Rough figures, taken from calculations and perturbed at random

zinc blende GaSb (F-43m), vacancy-mediated Mg diffusion on the Ga sublattice, net charge -4 by approximate HSE06 (remark: The guest and the vacancy have formal charges of one sign, so they may repel, and be kept together only by the definition; In r2SCAN a form with the empty site further from the guest, or the host further rearranged, lies up to 0.1 eV below the lowest compact form; The r2SCAN search in 128 sites also met a path whose top is at only about 1.6 eV) → migration barrier (in all three dimensions) 2.05 eV
Al2O3 (C2/m), Mn migration by the interstitial mechanism, θ-phase, charge 0, unpaired electrons: 3 by approximate r2SCAN → migration barrier (along [0 1 0]) 0.11 eV
hexagonal La2O3 (P-3m1), migration of the W interstitial, doubly positive by approximate HSE06 → migration barrier (within the (0 0 1) plane) 2.52 eV
rhombohedral YOF (R-3m), migration of the Zn interstitial, net charge 0 by approximate r2SCAN → migration barrier (within the (0 0 1) plane) 0.49 eV